Machine-learning estimates for real and hypothetical materials:

triclinic La5Hf2PAuN6 in No. 2 by ML-r2SCAN => imaginary part of the dielectric constant due to interband transitions at 3 eV 5.81
monoclinic AuGaTe4 in No. 12 by ML-r2SCAN+rVV10 => imaginary part of the dielectric constant due to interband transitions at 3 eV 9.5
orthorhombic Al6Ga2H5Ir2Rh2 in No. 35 by ML-r2SCAN => imaginary part of the dielectric constant due to interband transitions at 3 eV 12.1
tetragonal Y5SnBi4 in No. 87 by ML-r2SCAN+rVV10 => imaginary part of the dielectric constant due to interband transitions at 3 eV 10.7